To the reader: each result here is what a machine-learned model estimates the named functional would give, not a calculation or measurement. Some random noise has been added.

This section concerns a defect pair in germanium with substitutional Ni next to a single F atom replacing Ge, whose neutral binding energy (referenced to the two isolated neutral defects, positive if pairing is favoured) in surrogate HSE06 is 1.1 eV.
The surrogate HSE06 prediction for the defect-defect binding energy of the nearest-neighbour pair of a single La atom replacing Ge and P substituting for Si in SiGe (F-43m) (remark: all defects neutral) is 2.1 eV.
The relaxed interfacial work of separation for Ti(0001) in contact with Ti-ended Mn5Si3-type Ti5Si3(10-11) across an interface containing a sheet density of 9.8e14 B atoms per cm² (remark: not checked against measurements), according to surrogate r2SCAN, is 4.2 J/m2.
Within surrogate r2SCAN+rVV10, the relaxed work of separation (cost per unit area of detaching the film, with the impurity on the more favourable face) for CuPd(110)/WO2(100) (tugarinovite structure) with 0.72 ML of B between film and substrate (remark: this method has passed no lab check, and failed one on pairs that react) comes to 2.18 J/m².
In this work, the relaxed adhesion energy (work per area to split the interface, minimized over which surface keeps the impurity) for the interface between Zn(0001) and TiSi2(001) (C49 structure) containing a sheet density of 2.8e14 Cl atoms per cm² (remark: this method has passed no lab check, and failed one on pairs that react) at the surrogate r2SCAN+rVV10 level is 1.0 J/m2.
For a system consisting of β-Si3N4 containing a single Cr atom replacing Si and a single C interstitial as nearest neighbours (remark: all defects neutral), the surrogate HSE06 pair binding energy is about 2.9 eV.
The minimum segregation energy (interface minus semiconductor interior, at the most favourable site) for one Ga atom in place of a host Si atom at the junction of Cu and Si(111) (remark: an idealized interface), according to surrogate r2SCAN, is -0.8 eV.
For an interstitial H atom directly beside C at a site normally held by Mg in rock-salt MgO, the surrogate HSE06 complex binding energy (sum of the two neutral formation energies minus that of the neutral pair) is about 4.4 eV.
For an interface between NbAu2 (relaxed from COD 1510446) and Si(001) containing substitutional Be (remark: an idealized interface), the segregation energy (energy change on moving the dopant from inside the semiconductor to its most stable interface site) at the surrogate r2SCAN level of theory is -1.3 eV.
We consider a single Ti adatom next to a single C atom replacing Mo in monolayer MoTe2, for which the surrogate HSE06 neutral-state binding energy is about 4.7 eV.
For reference, the surrogate r2SCAN interfacial segregation energy (energy at the preferred interface site, taking the semiconductor interior as zero) for an interstitial Cl atom placed at the ScSi-on-SiGe(110) interface (remark: an idealized interface) is -4.3 eV.
Surrogate r2SCAN predicts the segregation energy per dopant atom for substitutional Al at the interface between Yb (fcc) and Si(001) (remark: an idealized interface) to be -1.8 eV.
This section concerns the Na-on-Ge substitution immediately neighbouring the Pd interstitial in germanium, whose pair stabilization energy (energy saved by combining two neutral defects into a neutral complex) in surrogate HSE06 is 2.41 eV.
System: the amorphous Dy0.6Hf0.4O1.7/SiGe3(001) heterointerface hosting the B interstitial (remark: an idealized interface; a learned potential made the glass); functional: surrogate r2SCAN; interfacial segregation energy: -4.4 eV.
